Task: estimate the ML-r²SCAN+rVV10 with HSE06 band edges result for I4/mmm WSi2(001) on R-3m KNdS2(10-14) (remark: this method failed a lab check; 4f levels left out).
Answer: n-SBH 0.87 eV

Task: estimate the ML-r²SCAN+rVV10 result for KSc2NbS4 (P2/c).
Answer: E_f -1.84 eV atom⁻¹